Estimates, from a fitted model

Columns: ML-estimated ionization energy [electronvolts]; ML-estimated band gap [eV]; ML-estimated formation enthalpy [eV per atom]
Zn3PtCl8 7.97 2.91 -1.16
Li0.5Zn1.28Ge0.72Ga0.5N3 5.93 2.77 -0.39
tellurium(II) bromide 6.25 1.91 -0.32
KBaAuI2Br4 6.79 2.28 -1.27
K2PdC4I2N4 6.55 3.19 -0.18